Learned estimates of DFT results for possibly hypothetical materials

V4SeS (P4mm)
functional: ML-r²SCAN+rVV10
unscreened Drude plasma energy: 2.29 eV

Zn5Bi (Cmmm)
functional: ML-DFT-r2SCAN
resistivity–mean free path product along the worst axis: 10.1 ×10⁻¹⁶ Ω m²